Q: What does ML-r2SCAN+U give for Mn<sub>5</sub>SI<sub>3</sub>O<sub>12</sub> in R-3m?
A: The magnetisation is 0.002 T.

Task: estimate the ML-r2SCAN meta-GGA result for Er<sub>2</sub>Ni<sub>5</sub>Pt<sub>5</sub> intermetallic in Pmmm.
Answer: permittivity at 633 nm (ε1) -7.7

Task: estimate the ML-r2SCAN+rVV10 shifted to the HSE06 gap result for the potassium gadolinium arsenide K<sub>3</sub>GdAs<sub>2</sub> in Ibam.
Answer: onset of direct absorption at 1 per μm 1.88 eV

Q: What does ML-r2SCAN, against HSE06's band edges give for Ru at an interstitial site (Ru<sub>i</sub>) in bismuth aluminum oxide BiAlO<sub>3</sub> in R3c?
A: The defect's deepest level, from the nearer band edge is 1.87 eV.

Q: What does ML-r2SCAN meta-GGA give for Sc<sub>3</sub>Mg<sub>12</sub>Ag intermetallic in P4/mmm?
A: The daylight through a 10 nm film is 27.0 %.

Q: What does ML-r2SCAN+rVV10 shifted to the HSE06 gap give for K2UBr6 in P-1?
A: The birefringence at 589 nm is 0.029.

Task: estimate the ML-r2SCAN meta-GGA result for UNiZn in P-62m.
Answer: least unscreened plasma energy over polarisations 1.77 eV

Task: estimate the ML-r2SCAN+rVV10 result for the ThGe(100)/SnTe(100) interface.
Answer: interface dipole -0.38 eV

Task: estimate the ML-r2SCAN meta-GGA result for Be2MnN2 in P-3m1.
Answer: volume 7.88 Å³/atom

Task: estimate the ML-r2SCAN meta-GGA result for LaPdAl5 in P4/mmm.
Answer: elastic constant (C33) 174 GPa

Task: estimate the ML-r2SCAN meta-GGA result for MgIn<sub>4</sub>Ga<sub>4</sub> intermetallic in I4/mmm.
Answer: Poisson ratio 0.440

Task: estimate the ML-r2SCAN meta-GGA result for Zr4RuAl3 in P-3c1.
Answer: absorption of a small sphere in water (700 to 1350 nm) 4.32 μm²/μm³

Q: What does ML-r2SCAN meta-GGA give for the tantalum titanium tin oxide Ta<sub>6</sub>Ti<sub>2</sub>Sn<sub>4</sub>O<sub>3</sub> in C2/m?
A: The resistivity times mean free path is 20.5 ×10⁻¹⁶ Ω m².

Q: What does ML-r2SCAN meta-GGA give for FeAu<sub>5</sub>Ga<sub>2</sub> intermetallic in I4/mmm?
A: The elastic constant (C44) is 28.8 GPa.

Task: estimate the ML-r2SCAN meta-GGA result for Ba3PtAg2Rh3 in P42/mmc.
Answer: mean sound speed 1.85 km/s

Q: What does ML-r2SCAN meta-GGA give for LiSrCl3 in R3c?
A: The r2SCAN gap without the coupling is 6.35 eV.

Q: What does ML-r2SCAN+SOC give for the calcium scandium hydride CaScH<sub>5</sub> in Immm?
A: The valence spin splitting coefficient α is 0.0000 eV Å.

Q: What does ML-r2SCAN+U give for the lanthanum nickel rhodium oxide La<sub>2</sub>NiRhO<sub>5</sub> in Pbca?
A: The distance to the next valence band of its spin is 0.002 eV.

Task: estimate the ML-r2SCAN meta-GGA result for GaBi(PO<sub>4</sub>)<sub>2</sub> in I-4m2 (calculated at 300 K).
Answer: lattice thermal diffusivity 1.96 mm²/s

Task: estimate the ML-r2SCAN meta-GGA result for Ba2Sr4In6Sn3 in C222.
Answer: interband ε2 (3 eV) 12.8

Task: estimate the ML-r2SCAN meta-GGA result for the lithium palladium gallium oxide LiPdGaO<sub>4</sub> in Imma.
Answer: electron polaron binding 85 meV

Task: estimate the ML-r2SCAN meta-GGA result for the niobium gold silicide Nb<sub>2</sub>AuSi in P1.
Answer: states at the Fermi level 0.411 per eV per atom

Q: What does ML-HSE06+SOC give for the Cd<sub>x</sub>Mg<sub>1−x</sub>Te (x = 0.1875)/Hg<sub>0.625</sub>Cd<sub>0.375</sub>S<sub>0.0625</sub>Te<sub>0.9375</sub> interface on CdTe(001)?
A: The predicted second layer's gap is 0.183 eV.

Task: estimate the ML-r2SCAN shifted to the HSE06 gap result for the titanium tin fluoride TiSn<sub>3</sub>F<sub>12</sub> in P-1.
Answer: direct absorption at 589 nm 0.0 per μm